Estimated by a model fitted to DFT

| Formula | Symmetry | Case | Method | Result |
|---|---|---|---|---|
| 4H-SiC | P63mc, No. 186 | pair made of a vacancy on the C sublattice and a Lu-for-Si substitution | ML-predicted DFT-HSE06 | complex binding energy (> 0 is attractive) for (Lu_Si-V_C)^0 formed from Lu_Si^-1 + V_C^+1 3.29 eV |
| hexagonal BN | - | pair made of a Si-for-B substitution and a P-for-B substitution | surrogate DFT-HSE06 | complex binding energy (> 0 is attractive) for (P_B-Si_B)^-1 formed from P_B^0 + Si_B^-1 0.94 eV |
| sinoite (Si2N2O) | - | pair made of an Y-for-Si substitution and a N-on-O antisite | estimated DFT-HSE06 | complex binding energy (> 0 is attractive) for (N_O-Y_Si)^+1 formed from N_O^0 + Y_Si^+1 1.55 eV |
| monoclinic HfO2 | - | pair made of an interstitial Cu atom and an interstitial Cu atom | ML-DFT-HSE06 | complex binding energy (> 0 is attractive) for (Cu_i-Cu_i)^+3 formed from Cu_i^+1 + Cu_i^+2 -0.09 eV |
| β-Ga2O3 | C2/m, No. 12 | pair made of an interstitial F atom and a F-for-O substitution | ML-estimated DFT-HSE06 | complex binding energy (> 0 is attractive) for E_F at midgap 1.17 eV |
| diamond (C) | - | pair made of Sc at a substitutional site and Mg at a substitutional site | surrogate DFT-HSE06 | complex binding energy (> 0 is attractive) for (Mg_C-Sc_C)^+2 formed from Mg_C^+1 + Sc_C^+1 6.02 eV |
| AlN | - | pair made of a vacancy on the N sublattice and a vacancy on the N sublattice | ML-predicted DFT-HSE06 | complex binding energy (> 0 is attractive) for (V_N-V_N)^+5 formed from V_N^+2 + V_N^+3 -1.88 eV |
| Ge | - | pair made of C at a substitutional site and Ag at a substitutional site | surrogate DFT-HSE06 | complex binding energy (> 0 is attractive) for E_F at midgap 0.66 eV |
| GaN | - | pair made of a K-for-Ga substitution and a Fe-for-Ga substitution | surrogate DFT-HSE06 | complex binding energy (> 0 is attractive) for E_F at the CBM -0.26 eV |
| tetragonal GeO2 | - | pair made of a vacancy on the Ge sublattice and a Zn-for-Ge substitution | ML-DFT-HSE06 | complex binding energy (> 0 is attractive) for (Zn_Ge-V_Ge)^0 formed from Zn_Ge^0 + V_Ge^0 1.61 eV |
| cubic Y2O3 | Ia-3 | N on O's site next to P on Y's site | ML-DFT-HSE06 | complex binding energy (> 0 is attractive) for (N_O-P_Y)^+6 formed from N_O^+4 + P_Y^+2 -0.27 eV |
| alpha-SnO | - | pair made of a vacancy on the O sublattice and a Sb-for-Sn substitution | ML-estimated DFT-HSE06 | complex binding energy (> 0 is attractive) for (Sb_Sn-V_O)^+1 formed from Sb_Sn^+1 + V_O^0 0.38 eV |
| tetragonal SrTiO3 | I4/mcm | Cu on Sr's site next to Sn on Sr's site | surrogate DFT-HSE06 | complex binding energy (> 0 is attractive) for (Cu_Sr-Sn_Sr)^-1 formed from Cu_Sr^-1 + Sn_Sr^0 0.17 eV |
| sapphire (Al2O3) | - | pair made of a Mg-for-Al substitution and a Fe-for-Al substitution | ML-estimated DFT-HSE06 | complex binding energy (> 0 is attractive) for E_F at midgap 0.11 eV |
| Si | - | pair made of an interstitial Li atom and Te at a substitutional site | ML-estimated DFT-HSE06 | complex binding energy (> 0 is attractive) for neutral defects 0.43 eV |
| hexagonal La2O3 | P-3m1, No. 164 | pair made of a Ta-for-La substitution and a Lu-for-La substitution | surrogate DFT-HSE06 | complex binding energy (> 0 is attractive) for neutral defects 0.18 eV |
| HfZrO4 | Pc | Y on Hf's site next to a vacancy of Zr, an ordered alloy | estimated DFT-HSE06 | complex binding energy (> 0 is attractive) for (Y_Hf-V_Zr)^-1 formed from Y_Hf^-1 + V_Zr^0 0.49 eV |
| monoclinic ZrO2 | P21/c | Cu on Zr's site next to Si on O's site | ML-estimated DFT-HSE06 | complex binding energy (> 0 is attractive) for (Cu_Zr-Si_O)^-5 formed from Cu_Zr^-3 + Si_O^-2 0.02 eV |
| GaAs | - | pair made of an interstitial Na atom and a Si-for-As substitution | estimated DFT-HSE06 | complex binding energy (> 0 is attractive) for E_F at the VBM 0.38 eV |
| InP | - | pair made of an interstitial K atom and a Sn-for-In substitution | estimated DFT-HSE06 | complex binding energy (> 0 is attractive) for (Sn_In-K_i)^0 formed from Sn_In^+1 + K_i^+1 + 2 e⁻ -0.28 eV |
| α-quartz SiO2 | P3221, No. 154 | pair made of an interstitial vanadium atom and a F-for-O substitution | ML-DFT-HSE06 | complex binding energy (> 0 is attractive) for neutral defects 3.01 eV |
| β-Si3N4 | P63/m, No. 176 | pair made of an I-for-N substitution and a Cd-for-Si substitution | ML-DFT-HSE06 | complex binding energy (> 0 is attractive) for neutral defects 7.61 eV |
| GaSb | - | pair made of an interstitial Fe atom and a Ti-for-Ga substitution | estimated DFT-HSE06 | complex binding energy (> 0 is attractive) for (Ti_Ga-Fe_i)^+1 formed from Ti_Ga^+1 + Fe_i^0 0.11 eV |
| CuAu-type InGaAs2 | - | pair made of a Si-for-Ga substitution and a Cl-for-As substitution, ordered alloy phase | estimated DFT-HSE06 | complex binding energy (> 0 is attractive) for E_F at the VBM -0.77 eV |